Predictions of a model fitted to DFT for materials that may not exist.

LiMg2BSe4 (space group I-42m, tetragonal), Li-on-Mg antisite defect (Li_Mg)
functional: ML-hybrid DFT (HSE06)
remark: further charges may be stable
(+1/0) charge transition level above the VBM: 0.33 eV

Si2Ni3Hg6Te3O22 (space group P-1, triclinic), interstitial H (H_i)
functional: ML-DD-RSH-CAM
remark: further charges may be stable
(+1/0) charge transition level above the VBM: 3.19 eV

Ag2Pb(SO3)2F2 (space group Cmce, orthorhombic), O vacancy defect (v_O)
functional: ML-r²SCAN with HSE06 band edges
remark: further charges may be stable
(+1/0) charge transition level above the VBM: 1.09 eV

BaAgCuGeS4 (space group P-4m2, tetragonal), S vacancy defect (v_S)
functional: ML-r²SCAN+rVV10 with HSE06 band edges
remark: further charges may be stable
(+1/0) charge transition level above the VBM: 0.17 eV

YAcN2 (space group Pna21, orthorhombic), S replacing N (S_N)
functional: ML-hybrid DFT (HSE06)
remark: further charges may be stable
(+1/0) charge transition level above the VBM: 2.21 eV

antimony telluride (space group C2/m, monoclinic), Sb-on-Te antisite defect (Sb_Te)
functional: ML-hybrid DFT (HSE06)
remark: further charges may be stable
(+1/0) charge transition level above the VBM: 0.21 eV

pectolite (NaCa2Si3O8(OH)), Si vacancy defect (v_Si)
functional: ML-r²SCAN with HSE06 band edges
remark: further charges may be stable
(+1/0) charge transition level above the VBM: 1.74 eV

CuAlSe2 (space group Pna21), Se on Al's site
functional: ML-hybrid DFT (HSE06)
remark: further charges may be stable
(+1/0) charge transition level above the VBM: 0.39 eV

GaAl2P3 (space group Cc, monoclinic), P self-interstitial (P_i)
functional: ML-hybrid DFT (HSE06)
remark: further charges may be stable
(+1/0) charge transition level above the VBM: 1.12 eV

Cu2CdGeTeSe3 (space group Cm), Dy incorporated on the Cu sublattice
functional: ML-r²SCAN+rVV10 with HSE06 band edges
remark: further charges may be stable; 4f levels left out
(+1/0) charge transition level above the VBM: 0.72 eV

BeZnSe2S (space group Pmn21), Se on Zn's site
functional: ML-DD-RSH-CAM
remark: further charges may be stable
(+1/0) charge transition level above the VBM: 0.56 eV

ordered Ge0.5Si0.5Se2 (space group P21/c, monoclinic), Br replacing Se (Br_Se)
functional: ML-hybrid DFT (HSE06)
remark: further charges may be stable
(+1/0) charge transition level above the VBM: 1.50 eV

GeSeS (space group P21/c), F on S's site
functional: ML-r²SCAN+rVV10 with HSE06 band edges
remark: further charges may be stable
(+1/0) charge transition level above the VBM: 1.28 eV

ordered Cd0.125Zn0.875Se (space group F-43m, cubic), Ni replacing Cd (Ni_Cd)
functional: ML-r²SCAN with HSE06 band edges
remark: further charges may be stable
(+1/0) charge transition level above the VBM: 0.27 eV

C15H10O3 (space group Cc, monoclinic), O self-interstitial (O_i)
functional: ML-hybrid DFT (HSE06)
remark: further charges may be stable
(+1/0) charge transition level above the VBM: 0.34 eV

yttrium orthovanadate (space group I41/a, tetragonal), Zr replacing Y (Zr_Y)
functional: ML-r²SCAN with HSE06 band edges
remark: further charges may be stable
(+1/0) charge transition level above the VBM: 3.32 eV